# Learned estimates of DFT results for real and hypothetical materials (not calculations)

ML-RPBE gives a Fe4Zr4Ge7(100) slab (space group No. 139) a RPBE adsorption energy of OH of -1.81 eV.